Compound  Symmetry  Method  Largest principal plasma frequency [eV]
Y2Ru2Ga  Cmc21  ML-r2SCAN meta-GGA  2.99
orthorhombic Au1 Tc5 Zr6  Immm  ML-r2SCAN meta-GGA  4.88
monoclinic Ca6 Ga2 N1  P2_1/c  ML-r2SCAN meta-GGA  2.23
V2ZnSiOsRu  P-42m  ML-r2SCAN meta-GGA  1.92
monoclinic In2 Sn1 Sr1  P2_1/m  ML-r2SCAN meta-GGA  3.60
tetragonal Ag1 Ca4 Rh1  P4/mmm  ML-r2SCAN meta-GGA  3.15
Ca2ZnCu2  Pmmm  ML-r2SCAN meta-GGA  5.78
tetragonal ordered Ta0.5Nb0.5Rh7  P4/mmm  ML-r2SCAN meta-GGA  5.59
o-MoRuP  -  ML-r2SCAN meta-GGA  2.35
orthorhombic Ca2 Ir2 Y6 Zn1  Pmmm  ML-r2SCAN meta-GGA  2.33
monoclinic Bi1 P2  C2/m  ML-r2SCAN+rVV10  3.23
rhombohedral Ir2 Mg1 Y3  R3m  ML-r2SCAN meta-GGA  3.54
tetragonal In1 Zn8  I4/mmm  ML-r2SCAN meta-GGA  9.99
tetragonal Ge3 Mn1 Ni2 Pt2 Y2  P-4m2  ML-r2SCAN meta-GGA  3.28
orthorhombic C2 Pd1 Ti4  Cmcm  ML-r2SCAN meta-GGA  4.24
orthorhombic Ca1 Pt5  Immm  ML-r2SCAN meta-GGA  5.58
orthorhombic Ba2 Ge3 Pt5  Ibam  ML-r2SCAN meta-GGA  3.32
hexagonal Ba2 Ge7 Rh12  P-6  ML-r2SCAN meta-GGA  2.64
orthorhombic Au5 La3 Zn6  Immm  ML-r2SCAN meta-GGA  4.46
tetragonal Mg4 Pt1 Zn3  P4/mmm  ML-r2SCAN meta-GGA  7.36
orthorhombic Ag1 Ga6 Mg5  Immm  ML-r2SCAN meta-GGA  8.80
monoclinic Au1 Ca4 Ir1  C2/c  ML-r2SCAN meta-GGA  3.03
ErGa3  Cmcm  ML-r2SCAN+rVV10  5.62
monoclinic Ag6 Ga1 Mg3  P2_1/m  ML-r2SCAN meta-GGA  6.80